# A fitted model's guesses for materials that may not exist (not calculations)

ML-HSE06 + SOC predicts that a Ge$_{0.21875}$Si$_{0.78125}$/Ge$_{0.65625}$Si$_{0.34375}$ heterostructure, (001) orientation, at the in-plane lattice constant of Ge has a predicted E$_g$(Si$_{0.78125}$Ge$_{0.21875}$) of 0.526 eV.

ML-DFT-r2SCAN gives DyBi2O4Br [P4/mmm] an electron-polaron mass m$_{pol}$ of 0.331 m₀.

ML-r2SCAN + SOC predicts that LuGaI3Cl [P1] has an energy separation of the spin-split conduction bands of 9.7 meV.

ML-r2SCAN+U gives tetragonal Ba$_4$La$_4$Cu$_4$Zr$_4$O$_{23}$ [P4/mmm] a saturation magnetization of 0.006 T.